compound	symmetry	functional	splitting between the lowest CB and the next like-spin CB [eV]
Na4TiOsO6	C2	ML-DFT (r2SCAN)	0.06
SnMoF6	C2/m, monoclinic	ML-r2SCAN+U	1.76
ZnTiVO(CrO4)2	Pnma, orthorhombic	ML-r2SCAN+U	0.00
BaFe2F7	P-1, triclinic	ML-r2SCAN+U	0.04